1. B5CSb4 in R3m, (11-20) surface: ML-r2SCAN γ$_{surf}$ 1.06 J/m^2
2. tetragonal Cs$_{2}$OsCl$_{4}$F$_{2}$(110) slab in I4/mmm, no. 139: ML-r2SCAN+rVV10 γ$_{surf}$ 0.19 J/m^2
3. orthorhombic ZrIr(010) slab in Pnma, no. 62: ML-r2SCAN γ$_{surf}$ 1.88 J/m^2
4. Pu2ZnGaNi4 in Fm-3m, (110) surface: ML-r2SCAN+rVV10 γ$_{surf}$ 1.55 J/m^2
5. orthorhombic Y$_{4}$MgTe$_{3}$(201) slab in Cmmm, no. 65: ML-r2SCAN+rVV10 γ$_{surf}$ 0.69 J/m^2
6. monoclinic SrLaNb$_{2}$O$_{3}$N$_{3}$(100) slab in Pm, no. 6: ML-r2SCAN γ$_{surf}$ 1.30 J/m^2
7. rhombohedral Hf$_{2}$Fe$_{9}$Cu$_{2}$SnPt$_{4}$(31$\bar{4}$2) slab in R$\bar{3}$, no. 148: ML-r2SCAN γ$_{surf}$ 1.96 J/m^2
8. orthorhombic FeSn$_{2}$Ge(110) slab in Cmce, no. 64: ML-r2SCAN γ$_{surf}$ 0.65 J/m^2
9. YMo6S8 in R-3, (01-12) surface: ML-r2SCAN γ$_{surf}$ 0.65 J/m^2
10. orthorhombic Ta$_{6}$BiSb(010) slab in Fmmm, no. 69: ML-r2SCAN γ$_{surf}$ 0.87 J/m^2
11. Mg12Zn3GeSe16 in R3m, (01-11) surface: ML-r2SCAN γ$_{surf}$ 0.53 J/m^2
12. Tm3CrC3 in Cmcm, (111) surface: ML-r2SCAN γ$_{surf}$ 1.61 J/m^2
13. Mg4ZnS5 in I-4m2, (110) surface: ML-PBEsol γ$_{surf}$ 0.62 J/m^2
14. NaGaS2 in I-42d, (211) surface: ML-r2SCAN γ$_{surf}$ 0.55 J/m^2
15. rhombohedral Mg$_{2}$Ac$_{2}$O$_{5}$(01$\bar{1}$8) slab in R$\bar{3}$m, no. 166: ML-r2SCAN+rVV10 γ$_{surf}$ 1.23 J/m^2
16. tetragonal LaGa$_{3}$Te$_{6}$(110) slab in I422, no. 97: ML-r2SCAN γ$_{surf}$ 0.27 J/m^2
17. triclinic Ni$_{13}$Pt$_{2}$(001) slab in P$\bar{1}$, no. 2: ML-r2SCAN γ$_{surf}$ 2.22 J/m^2
18. rhombohedral LiSr$_{2}$O$_{2}$Cl(01$\bar{1}$2) slab in R$\bar{3}$m, no. 166: ML-r2SCAN γ$_{surf}$ 0.52 J/m^2
19. orthorhombic GaTi$_{2}$AsO$_{8}$(011) slab in C222, no. 21: ML-r2SCAN γ$_{surf}$ 0.82 J/m^2
20. trigonal LuCdAsSe(0001) slab in P3m1, no. 156: ML-r2SCAN+rVV10 γ$_{surf}$ 0.65 J/m^2
21. TlP3O6 in P21/m, (101) surface: ML-r2SCAN γ$_{surf}$ 0.13 J/m^2
22. orthorhombic RbFeZrS$_{3}$(131) slab in Cmcm, no. 63: ML-r2SCAN γ$_{surf}$ 0.46 J/m^2
23. trigonal Cu$_{3}$Sn(10$\bar{1}$1) slab in P$\bar{3}$m1, no. 164: ML-r2SCAN γ$_{surf}$ 0.95 J/m^2
24. hexagonal Zr$_{3}$PSe$_{2}$(10$\bar{1}$0) slab in P6$_{3}$/mmc, no. 194: ML-r2SCAN γ$_{surf}$ 1.07 J/m^2
25. TaV in P42/mmc, (112) surface: ML-r2SCAN γ$_{surf}$ 2.66 J/m^2
26. tetragonal MnCuPd$_{7}$S$_{6}$(110) slab in P4/mmm, no. 123: ML-r2SCAN γ$_{surf}$ 0.82 J/m^2
27. monoclinic Mg$_{2}$Fe$_{4}$NiSb$_{6}$O$_{24}$(11$\bar{1}$) slab in C2/c, no. 15: ML-r2SCAN+U γ$_{surf}$ 1.27 J/m^2
28. Ba3AsP3 in Pnma, (110) surface: ML-r2SCAN γ$_{surf}$ 0.51 J/m^2
29. (001)-oriented tetragonal ErCo2Ge2 surface in I4/mmm: ML-r2SCAN γ$_{surf}$ 1.49 J/m^2
30. hexagonal W$_{2}$Co$_{3}$Ge(10$\bar{1}$3) slab in P6$_{3}$/mmc, no. 194: ML-r2SCAN γ$_{surf}$ 2.65 J/m^2
31. rhombohedral V$_{4}$C$_{3}$H(0001) slab in R$\bar{3}$m, no. 166: ML-r2SCAN γ$_{surf}$ 1.88 J/m^2
32. monoclinic RbThReN$_{4}$(100) slab in P2$_{1}$/m, no. 11: ML-r2SCAN γ$_{surf}$ 0.29 J/m^2